# Output of a DFT surrogate for real and hypothetical materials (not calculations)

Task: estimate the ML-r²SCAN result for a (31-2) slab of copper platinum sulfide CuPtS2 (C2/m).
Answer: specific surface energy 0.53 J/m^2

Q: What does ML-r2SCAN+rVV10 give for V2MgSi21O48 (C2)?
A: The bulk modulus is 38.1 GPa.